Within ML-r2SCAN+rVV10, without spin-orbit coupling, over all directions, RhLaSe (P2_13, cubic) is found to have a CBM effective mass of 0.97 mₑ.